These calculated values have been blurred a little, so none is exact.

If you need the shift in the Schottky barrier for electrons for Se for Si in the film (site 10, with 5 Ti and 4 Si as neighbours) at a contact of amorphous Ti0.50Si0.50 on Si, sample 24, approximate HSE06 + SOC gives about -0.05 eV.
If approximate r2SCAN (Ansatz, on VASP's structure) is used for Ga_Si at the a-Ti0.50(Si,Ge)0.50/Si0.5Ge0.5 contact (sample 3, plane 3, site 1, neighbours: 2 Ge, 2 Si), the resulting shift in the Schottky barrier for electrons is about 0.38 eV.
The short answer is that the approximate r2SCAN (VASP, relaxed, k points: 4, spin orbit: False) shift in the Schottky barrier for electrons for Sn_i in the a-Ti0.50Si0.50 layer of a contact to Si (site 1, coordination 4 Ti + 5 Si, sample 23) is -0.19 eV.
Approximate r2SCAN (VASP, relaxed) predicts the shift in the Schottky barrier for electrons for a-Co0.50Si0.50/Si interface model 3 with B_Si in plane 3 (site 1, 4 Si in the first shell) to be about 0.5 eV.
For a system consisting of As for Si in plane 4 (site 1, with 4 Si as neighbours) at a contact of amorphous Co0.50Si0.50 on Si, sample 1, the approximate r2SCAN (VASP, unrelaxed, k points: 4) shift in the Schottky barrier for electrons is -0.62 eV.
Within the approximate r2SCAN (VASP, relaxed) approximation, the shift in the Schottky barrier for electrons for a-Ni0.50Si0.50/Si interface model 1 with B_Si in plane 3 (site 1, 4 Si in the first shell) takes the value 0.4 eV.
Note that the approximate r2SCAN (Ansatz, on VASP's structure) shift in the Schottky barrier for electrons for B_Si at the a-Ti0.33(Si,Ge)0.67/Si0.5Ge0.5 contact (sample 2, plane 2, site 1, neighbours: 2 Ge, 2 Si) is about 0.44 eV.
In this work, the shift in the Schottky barrier for electrons for Sb for Si in plane 3 (site 1, with 4 Si as neighbours) at a contact of amorphous Co0.50Si0.50 on Si, sample 2 at the approximate HSE06 + SOC level is -0.71 eV.
The approximate r2SCAN (VASP, unrelaxed, k points: 2) number for the shift in the Schottky barrier for electrons of a-Ti0.50Si0.50/Si interface model 10 with B_Si in plane 5 (site 2, 4 Si in the first shell) is about 1.1 eV.
We report the approximate r2SCAN (VASP, relaxed) shift in the Schottky barrier for electrons for a-Ti0.50Si0.50/Si interface model 14 with P_Si in plane 5 (site 1, 4 Si in the first shell) as -0.68 eV.
Q: What is the approximate r2SCAN (VASP, unrelaxed, k points: 2) shift in the Schottky barrier for electrons for the arsenic dopant replacing silicon at film site 13, next to 6 Ti and 2 Si atoms, in sample 6 of an amorphous Ti0.50Si0.50 contact to silicon? A: about 0.11 eV.
Applied to an atom of carbon in a cavity of the amorphous Ti0.50(Si,Ge)0.50 overlayer at its junction with Si0.5Ge0.5 (site 3 of sample 4, coordination shell of 1 Ti and 2 Ge), approximate r2SCAN (VASP, relaxed, k points: 4) gives the shift in the Schottky barrier for electrons as about -0.09 eV.
In the case of silicon contacted by amorphous Ti0.50Si0.50 (wide sample 10) with the Si atom at site 1 of plane 1 (first neighbours: 1 Ti, 4 Si) replaced by C, the shift in the Schottky barrier for electrons from approximate r2SCAN (VASP, relaxed) is about 0.1 eV.
The approximate r2SCAN (Ansatz, unrelaxed) prediction for the shift in the Schottky barrier for electrons of a-Ti0.33Si0.67/Si interface model 4 with In_Si in plane 2 (site 2, 4 Si in the first shell) is 0.57 eV.
Question: For the boron dopant replacing germanium at film site 6, next to 7 Ti and 1 Ge atoms, in sample 1 of an amorphous Ti0.50Ge0.50 contact to germanium, what is the shift in the Schottky barrier for electrons in approximate r2SCAN (VASP, relaxed)? Answer: about 0.0 eV.
For Se for Si in plane 3 (site 2, with 1 Ge and 3 Si as neighbours) at a contact of amorphous Ti0.33(Si,Ge)0.67 on Si0.5Ge0.5, sample 4, the approximate r2SCAN (Ansatz, on VASP's structure, k points: 4) shift in the Schottky barrier for electrons is about -0.2 eV.
Approximate HSE06 (VASP, unrelaxed) shift in the Schottky barrier for electrons for substitutional P on Si site 3 (1 Ge and 3 Si neighbours) in plane 5 of the a-Ti0.50(Si,Ge)0.50/Si0.5Ge0.5 contact (wide sample 3): -0.38 eV.
According to approximate HSE06 + SOC, the shift in the Schottky barrier for electrons for Sn_Si at the a-Ti0.50(Si,Ge)0.50/Si0.5Ge0.5 contact (sample 13, plane 3, site 1, neighbours: 1 Ge, 3 Si) equals 0.15 eV.
